Estimates for ideal, clean interfaces

We ran surrogate r2SCAN+rVV10 on cubic CoGa(110) deposited on cubic ScRh3(100) and found that its work of separation (WoS) is 4.1 J/m².
We ran surrogate r2SCAN+rVV10 on CuAu(101) deposited on PtCoO2(11−20) (remark: this method has passed no lab check, and failed one on pairs that react) and found that its interfacial cleavage energy is 1.9 J/m².
When Fm-3m Pd(100) on Pmmn RuB2(110) is calculated with surrogate r2SCAN+rVV10, the work of separation (WoS) is 4.4 J/m².
We ran surrogate r2SCAN+rVV10 on hexagonal NiAs(10-10) deposited on tetragonal AgGaSe2(101) (remark: this method failed a lab check: work of separation) and found that its work of separation (WoS) is 0.6 J/m².
We ran surrogate r2SCAN+rVV10 on Pm-3m TbMg(110) on Cmcm ScSi(010) and found that its work of separation (WoS) is 1.9 J/m².
We ran surrogate r2SCAN+rVV10 on Pm-3m HfIr3(111) on P63/mmc WS2(0001) (remark: this method failed a lab check: work of separation) and found that its work of separation (WoS) is 1.6 J/m².
When I4/mmm Y2BiO2(101) on Pca21 ZrO2(100) is calculated with surrogate r2SCAN+rVV10 (remark: this method failed a lab check: work of separation), the work of separation (WoS) is 1.8 J/m².
When P4/nmm PaAs2(001) on P4/nmm TaMoN(001) is calculated with surrogate r2SCAN+rVV10, the work of separation (WoS) is 1.2 J/m².
When cubic LaPd3(110) deposited on cubic Pt(111) is calculated with surrogate r2SCAN+rVV10, the work of separation (WoS) is 3.5 J/m².
When tetragonal ScVO4(101) deposited on tetragonal BAsO4(100) is calculated with surrogate r2SCAN+rVV10, the work of separation (WoS) is 0.5 J/m².
We ran surrogate r2SCAN+rVV10 on rhombohedral InF3(01-12) deposited on rhombohedral ZnSnF6(01-12) and found that its work of separation (WoS) is 1.4 J/m².
When Pm-3m TbHg(111) on Pm-3m HoHg(100) is calculated with surrogate r2SCAN+rVV10, the work of separation (WoS) is 2.5 J/m².
When tetragonal Mo2B(211) deposited on cubic Pt(111) is calculated with surrogate r2SCAN+rVV10, the work of separation (WoS) is 5 J/m².
We ran surrogate r2SCAN+rVV10 on P-3m1 MgI2(01-11) on Pmna PdP2O6(210) and found that its work of separation (WoS) is 1.4 J/m².
We ran surrogate r2SCAN+rVV10 on tetragonal TiAl3(101) deposited on orthorhombic PtSi(101) and found that its work of separation (WoS) is 3.3 J/m².
We ran surrogate r2SCAN+rVV10 on cubic Au(111) deposited on tetragonal BaO2(001) (remark: this method failed a lab check: work of separation) and found that its work of separation (WoS) is 0.7 J/m².